A fitted model's guesses for materials that may not exist (not calculations)

monoclinic K₂ZnZr₂F₁₂·6H₂O (No. 14); ML-r2SCAN meta-GGA; m_h* 25.0 m0
monoclinic CuGa₃O₆ (No. 14); ML-r2SCAN meta-GGA; m_h* 4.7 m0
cubic Mg₂₄Ni₇PdO₃₂ (No. 221); ML-r2SCAN+U; m_h* 2.58 m0
triclinic Ba₈Na₈Mn₇VO₃₂ (No. 2); ML-r2SCAN+U; m_h* 17.9 m0
monoclinic C₂₆H₃₉Cl₂N₂O₄Y (No. 5); ML-r2SCAN+rVV10; m_h* 12.9 m0
monoclinic C₅H₁₂F₅Sb₂P (No. 9); ML-r2SCAN+rVV10; m_h* 4.1 m0
triclinic Ba₂YNbSiO₈ (No. 2); ML-r2SCAN meta-GGA; m_h* 7.8 m0
trigonal GaMoWO₆ (No. 163); ML-r2SCAN meta-GGA; m_h* 4.5 m0